ML estimates for possibly hypothetical materials (not first-principles results):

ML-DFT-r2SCAN run on Rb₃Th(PO₄)(P₂O₇) in P1̄, (001) surface, from the bulk band edges finished: valence band maximum below the vacuum level = 6.36 eV
ML-DFT-HSE06 run on Fe₂As₂O₇(001) surface in P1̄, from the bulk band edges finished: valence band maximum below the vacuum level = 6.15 eV
ML-DFT-HSE06 run on Rb₂PtO₂(110) surface in I4/mmm, from the bulk band edges finished: valence band maximum below the vacuum level = 4.75 eV
ML-DFT-r2SCAN run on LuScMoO₆(331) surface in F4̄3m, from the bulk band edges finished: valence band maximum below the vacuum level = 7.27 eV
ML-DFT-r2SCAN run on Cu2CdSnTe4 in I-42m, (001) surface, from the bulk band edges finished: valence band maximum below the vacuum level = 4.69 eV
ML-DFT-HSE06 run on Pt16Sn15S17 in R3, (0001) surface, from the bulk band edges finished: valence band maximum below the vacuum level = 5.35 eV
ML-r²SCAN+rVV10 run on RaCdCl₄(100) surface in Pbcn, from the bulk band edges finished: valence band maximum below the vacuum level = 7.65 eV
ML-DFT-HSE06 run on Ge3N4 in Fd-3m, (111) surface, from the bulk band edges finished: valence band maximum below the vacuum level = 6.59 eV
ML-DFT-HSE06 run on MnSnGeO₅(101̄) surface in C2/c, from the bulk band edges finished: valence band maximum below the vacuum level = 7.22 eV
ML-r²SCAN+rVV10 run on GeNbO₄(001) surface in Cc, from the bulk band edges finished: valence band maximum below the vacuum level = 6.61 eV
ML-DFT-HSE06 run on SnMn₃O₈(010) surface in Immm, from the bulk band edges finished: valence band maximum below the vacuum level = 8.52 eV
ML-DFT-HSE06 run on Mg₃NiO₄(0001) surface in R3̄c, from the bulk band edges finished: valence band maximum below the vacuum level = 5.74 eV
ML-DFT-HSE06 run on Cd₃Se₂S(010) surface in Cc, from the bulk band edges finished: valence band maximum below the vacuum level = 6.40 eV
ML-DFT-HSE06 run on InBiO₄(021) surface in C2/c, from the bulk band edges finished: valence band maximum below the vacuum level = 8.19 eV
ML-DFT-HSE06 run on Nd₄Si₄O₅N₆(121) surface in Ibam, from the bulk band edges (remark: 4f levels left out) finished: valence band maximum below the vacuum level = 5.50 eV
ML-r²SCAN+rVV10 run on Cs₃BaPa₂AsS₉(010) surface in P1, from the bulk band edges finished: valence band maximum below the vacuum level = 4.54 eV
ML-DFT-HSE06 run on Cs₄Mg₄AlCo₃H₂₄(0001) surface in P312, from the bulk band edges finished: valence band maximum below the vacuum level = 4.04 eV
ML-DFT-HSE06 run on Li₂Ca₆Tl₂Sn₃S₁₁(010) surface in Cc, from the bulk band edges finished: valence band maximum below the vacuum level = 4.75 eV
ML-DFT-r2SCAN run on FeAsP(011) surface in P2₁2₁2₁, from the bulk band edges finished: valence band maximum below the vacuum level = 5.16 eV
ML-DFT-HSE06 run on ordered Ge₀.₁₂₅Si₀.₈₇₅(110) surface in P4̄3m, from the bulk band edges finished: valence band maximum below the vacuum level = 5.27 eV
ML-DFT-HSE06 run on Sr5C8 in C2/m, (10-1) surface, from the bulk band edges finished: valence band maximum below the vacuum level = 3.35 eV
ML-DFT-HSE06 run on Sn₃BN₅(001) surface in P2/m, from the bulk band edges finished: valence band maximum below the vacuum level = 6.42 eV
ML-DFT-r2SCAN run on ZnAl₂S₄(112) surface in I4̄, from the bulk band edges finished: valence band maximum below the vacuum level = 7.47 eV
ML-DFT-HSE06 run on Sr2P2S6 in P21/c, (001) surface, from the bulk band edges finished: valence band maximum below the vacuum level = 6.56 eV